Surrogate-model predictions

A H atom at an interstitial site beside a Si_La substitution in hexagonal La2O3 was studied in surrogate HSE06, where its fixed-charge binding energy (q = 0) equals 1.08 eV.
Ta at a site normally held by Sn immediately neighbouring Cl at an interstitial site in rutile SnO2 (P42/mnm) was studied in estimated HSE06, where its equilibrium binding energy at the valence band's top equals -0.43 eV.
Fe on Mg's site next to interstitial H in rock-salt MgO was studied in ML-predicted HSE06, where its binding energy (attraction positive) for Fe_Mg(+1) + H_i(+1) → Fe_Mg–H_i(+2) equals -0.36 eV.
Mo on Hf's site next to Si on O's site in o-HfO2 (Pca21) was studied in ML-HSE06, where its binding energy of the pair in charge state -3 equals 0.79 eV.
The Li interstitial paired with the vanadium interstitial in diamond cubic Si was studied in surrogate HSE06, where its E_bind for Fermi level at the valence band maximum (positive = bound) equals -0.48 eV.
Within ML-estimated HSE06, a Cd_In substitution beside As replacing an In atom in zinc-blende InP is found to have a neutral complex dissociation energy of 1.28 eV.
A complex of substitutional Sb on the Si sublattice and Se on the Si site in zinc-blende SiGe (F-43m) (an ordered alloy) was studied in ML-estimated HSE06, where its pair binding energy (Sb_Si(+1) + Se_Si(+1) → Sb_Si–Se_Si(+2)) equals -0.21 eV.
Within ML-estimated HSE06, an interstitial Fe atom and interstitial Cl on neighbouring sites in alpha-Al2O3 (R-3c) is found to have a pair binding energy (Cl_i(-1) + Fe_i(+1) → Cl_i–Fe_i(0)) of 1.18 eV.
Within estimated HSE06, a complex of aluminum substituting for hafnium and sodium on the zirconium site in Hf0.5Zr0.5O2 in hafnia's polar orthorhombic form, with Hf and Zr in alternate (001) planes is found to have a binding energy (Fermi level at mid-gap) of -0.1 eV.
A Cr interstitial paired with a H_i interstitial in 4H-SiC was studied in estimated HSE06, where its binding energy of the neutral pair equals 2.79 eV.
A nearest-neighbor pair of substitutional Ti on the In sublattice and Be on the In site in InGaZnO4 (P2/m) (an ordered alloy) was studied in ML-HSE06, where its binding energy (positive if they attract) (Be_In(0) + Ti_In(+1) → Be_In–Ti_In(+1)) equals 0.14 eV.
Be at an interstitial site and an interstitial Be atom on neighbouring sites in hexagonal GaN was studied in estimated HSE06, where its fixed-charge binding energy for Be_i(+2) + Be_i(+2) + 2 e⁻ → Be_i–Be_i(+2) equals -0.2 eV.
Ca on In's site next to Si on In's site in bixbyite In2O3 (Ia-3) was studied in ML-HSE06, where its complex binding energy, Ca_In(0) + Si_In(+1) → Ca_In–Si_In(+1) equals 0.76 eV.
Within ML-estimated HSE06, C replacing a N atom paired with a Si atom occupying a B site in cubic BN is found to have a complex binding energy for total charge 0 of 1.02 eV.
Within ML-predicted HSE06, the first-neighbour pair formed by the V_O defect and a single Ag atom replacing Hf in hafnon (HfSiO4) is found to have a complex binding energy with E_F at mid-gap of 2.63 eV.
Within surrogate HSE06, Mg on C's site next to interstitial K in diamond is found to have a binding energy (positive if they attract) (Fermi level at the valence band's top) of 1.08 eV.